At the ML-r2SCAN meta-GGA level, a neutral O vacancy (V_O) in SnRa2O4 [I4/mmm] (O-rich limit) shows a formation energy of 4.6 eV. According to ML-r2SCAN meta-GGA, a neutral Pd vacancy in BaAg2Pd [Fm-3m] (Pd-rich) has a formation energy of 0.7 eV. At the ML-r2SCAN meta-GGA level, a neutral Zn vacancy in AuZn2 [P63/mmc] (Zn-rich) shows a formation energy of 0.4 eV. At the ML-r²SCANh level, a neutral Se vacancy (V_Se) in CaGeSe2 [R-3m] (Se-rich limit) shows a formation energy of 3.4 eV. At the ML-r²SCAN+rVV10 level, a neutral Te vacancy in KCa2ScTe4 [Cmmm] (Te-rich) shows a formation energy of 4.1 eV. According to ML-r2SCAN meta-GGA, a neutral Se vacancy in GeIrSe [P21/c] (Se-rich) has a formation energy of 3.8 eV. At the ML-r²SCAN+rVV10 level, a neutral I vacancy (V_I) in Cd3Cs2I8 [Cm] (I-rich limit) shows a formation energy of 2.1 eV. At the ML-r2SCAN meta-GGA level, a neutral Ca vacancy (V_Ca) in CaSiGe [P-6m2] (Ca-rich limit) shows a formation energy of 1.9 eV. According to ML-r2SCAN meta-GGA, a neutral O vacancy in Am2Sn2O7 [Fd-3m] (O-rich) has a formation energy of 4.1 eV. According to ML-r²SCAN+rVV10, a neutral O vacancy (V_O) in YYb7O8 [Fm-3m] (O-rich limit) has a formation energy of 7.0 eV. According to ML-r2SCAN meta-GGA, a neutral Y vacancy (V_Y) in MoY2O6 [Pcca] (Y-rich limit) has a formation energy of 12.8 eV. According to ML-r2SCAN meta-GGA, a neutral C vacancy in C17H21NO [P-1] (C-rich) has a formation energy of 0.2 eV. According to ML-r2SCAN meta-GGA, a neutral Mg vacancy (V_Mg) in Ag2Mg [Pnma] (Mg-rich limit) has a formation energy of 1.4 eV. According to ML-r²SCAN+rVV10, a neutral Pa vacancy (V_Pa) in PaCuSe2 [Pnma] (Pa-rich limit) has a formation energy of 2.4 eV. According to ML-r2SCAN meta-GGA, a neutral N vacancy (V_N) in Hf2MoN4 [Pnma] (N-rich limit) has a formation energy of 2.3 eV. At the ML-r²SCAN+rVV10 level, a neutral Na vacancy in Na2S [Pnma] (Na-rich) shows a formation energy of 2.6 eV.